Q: What does ML-r2SCAN+rVV10 give for I-42d CaGeN2(001) on Imma Zn2SnO4(010) [spinel (110)], fit 2 (remark: this method failed a lab check)?
A: The W_sep is 2.96 J/m².

Q: What does ML-r2SCAN+rVV10 give for the TiAl₃(101) (I4/mmm)/Tm₂O₂S(0001) (P3̄m1) interface (remark: this method failed a lab check)?
A: The W_sep is 1.34 J/m².